{"formula": "ordered W₀.₂₅Mo₀.₇₅S₂", "sg": "P6̄m2", "case": "Mo_W–W_Mo double antisite, charge: 0", "xc": "ML-r2SCAN+rVV10", "ΔE for site exchange of a nearby atom pair [eV]": -0.09}
{"formula": "Au4GaGe", "sg": "P2/m", "case": "(001) surface", "xc": "ML-RPBE", "RPBE adsorption energy of H [eV]": 0.36}